Estimates, from a fitted model

# ML-estimated lattice parameter a [nm]; ML-estimated total thermal conductivity [W/(cm K)]; ML-estimated Debye θ [kelvins]; ML-estimated Young modulus [GPa]
PrZnGa (No. 189) is 0.5174, 0.053, 310, 113
Ca3SbFeO3 (No. 194) is 0.4256, 0.0243, 360, 101
F-43m Lu4RuGe is 1.109, 0.0118, 220, 104
Ga2HgS0.2Se3.8 (No. 82) is 0.5692, 0.0113, 200, 54
Zr0.86Sc0.14Ga3 (No. 139) is 0.4868, 0.256, 380, 160
NaDySe2 (No. 166) is 0.4112, 0.0268, 250, 64
Sm3InC (No. 221) is 0.4989, 0.0224, 290, 125
Fd-3m Al0.0732Co1.989Nb0.279Mo0.6588 is 0.711, 0.104, 440, 271
Fm-3m Cs2WO1.34Cl4.66 is 1.008, 0.0059, 130, 17.2
Fm-3m Rb2MoCl6 is 0.984, 0.0100, 160, 18.6
Y4CuZn (No. 216) is 1.072, 0.0208, 240, 66
Al2Ta3CNi (No. 227) is 0.957, 0.107, 410, 337
FeSiAsAu (No. 129) is 0.4251, 0.0439, 260, 117
SrFe1.5Co0.5P2 (No. 139) is 0.3835, 0.0407, 400, 146
Zr4Cd2C (No. 227) is 1.067, 0.052, 290, 160
Fm-3m AgNiPdPt is 0.3686, 0.74, 260, 155
LaS2BiO0.1F0.9 (No. 129) is 0.3994, 0.0138, 230, 77
F-43m CoRuNiGe is 0.5375, 0.161, 340, 179
HoZnSbO (No. 166) is 0.4008, 0.0214, 240, 76
Bi1.92Ru1.85Sn0.15O6.88 (No. 227) is 1.078, 0.0283, 390, 184
Dy3Ga2Fe3Si (No. 189) is 0.673, 0.0230, 310, 136
Fm-3m Co8.36Fe0.64S8 is 0.781, 0.078, 430, 162
P321 Cu31Ge12 is 0.6134, 0.58, 330, 129
YbCoAl4Ge2 (No. 166) is 0.4209, 0.186, 380, 137
LiTmTe2 (No. 113) is 0.5061, 0.0144, 200, 53
Ti3H8N2S8 (No. 100) is 0.741, 0.0220, 270, 27.9
CsMg4As3 (No. 123) is 0.4409, 0.0245, 270, 50
CaZrSi3O9 (No. 188) is 0.756, 0.0335, 610, 158
Li2FeOC6N6 (No. 225) is 0.907, 0.0294, 340, 36.7
CsPb2Br4.6Cl0.4 (No. 140) is 0.921, 0.00266, 110, 18.8
Hg0.5Zn0.5S0.5Se0.5 (No. 186) is 0.4084, 0.0122, 200, 58
Fm-3m Mn2CrAl is 0.5395, 0.152, 510, 202